Approximate values from a learned model for real and hypothetical materials:

Compound  Method  Remark  Density [g/cm^3]
amorphous Si74Ge26 oxide  ML-r²SCAN+rVV10  a learned potential made the glass  2.6
glassy 73ZnO-23SnO2-4MgO (mol%)  ML-r²SCAN+rVV10  a learned potential made the glass  5.9
glassy Ge59Se28Te13  ML-r²SCAN+rVV10  a learned potential made the glass  5.1
glassy 61.3CaO-31.2HfO2-7.5Ta2O5 (mol%)  ML-r²SCAN+rVV10  a learned potential made the glass  5.8
amorphous Co67Fe15P12Ni6  ML-DFT-r2SCAN  a learned potential made the glass  8.3
glassy 53.8ZnO-25Ga2O3-21.2ZrO2 (mol%)  ML-r²SCAN+rVV10  a learned potential made the glass  5.4
amorphous Ga46Si42Na12 oxide  ML-r²SCAN+rVV10  a learned potential made the glass  3.4
amorphous As25Ge12Si8Te55  ML-r²SCAN+rVV10  a learned potential made the glass  5.1
glassy Ga38Si56Se6  ML-r²SCAN+rVV10  a learned potential made the glass  4.2
amorphous Sb44As34Se22  ML-r²SCAN+rVV10  a learned potential made the glass  5.5
amorphous Bi71Nb18Ti8Si3 oxide  ML-r²SCAN+rVV10  a learned potential made the glass  7.4
amorphous N53Si47 oxide  ML-r²SCAN+rVV10  a learned potential made the glass  2.8
glassy Si16S84  ML-r²SCAN+rVV10  a learned potential made the glass  2.0
glassy Hf32Te68  ML-r²SCAN+rVV10  a learned potential made the glass  7.6
amorphous Se59Mg24Si17 oxide  ML-r²SCAN+rVV10  a learned potential made the glass  3.7
glassy Hf0.64Mg0.31Al0.05O1.211N0.303  ML-r²SCAN+rVV10  a learned potential made the glass  7.9
amorphous Ge43S31Te26  ML-r²SCAN+rVV10  a learned potential made the glass  4.4
glassy 53.8GeO2-38.7ZrO2-7.5Nb2O5 (mol%)  ML-r²SCAN+rVV10  a learned potential made the glass  4.6
glassy 93Nb2O5-7In2O3 (mol%)  ML-r²SCAN+rVV10  a learned potential made the glass  4.3
glassy Ti0.56Al0.37Ba0.07O0.984N0.507  ML-r²SCAN+rVV10  a learned potential made the glass  3.9
melt-quenched amorphous Fe61Si21P10Ta8  ML-DFT-r2SCAN  a learned potential made the glass  7.8
amorphous B13Sb4Te78Se5  ML-r²SCAN+rVV10  a learned potential made the glass  5.4
glassy 53.8Ta2O5-17.1B2O3-29.1TiO2 (mol%)  ML-r²SCAN+rVV10  a learned potential made the glass  6.2
amorphous In47Zn39Si14 oxide  ML-r²SCAN+rVV10  a learned potential made the glass  5.8